Predictions of a model fitted to DFT for possibly hypothetical materials:

[ML-r2SCAN+rVV10] AgCuSnTe3 (P21/m): TD = 145 K
[ML-r2SCAN+rVV10] RbBaTaS4 (Pnma): TD = 173 K
[ML-r2SCAN+rVV10] AgLaSe2 (Pmm2): TD = 203 K
[ML-r2SCAN meta-GGA] Ni3Zn2 (R-3m): TD = 406 K
[ML-r2SCAN meta-GGA] La2YSe3 (P-3m1): TD = 261 K
[ML-r2SCAN meta-GGA] Tb6PdSe5 (C2/m): TD = 258 K
[ML-r2SCAN meta-GGA] Sc6Co2Rh (Immm): TD = 305 K
[ML-r2SCAN meta-GGA] TiTeAl2 (P4/mmm): TD = 354 K
[ML-r2SCAN+rVV10] C7H5O2I (P21): TD = 226 K
[ML-r2SCAN meta-GGA] V4B3Cr (Pmmm): TD = 880 K
[ML-r2SCAN meta-GGA] Al2Zn30Ge5Au3 (P21/m): TD = 274 K
[ML-r2SCAN meta-GGA] PrB2Cu2 (P4/mbm): TD = 442 K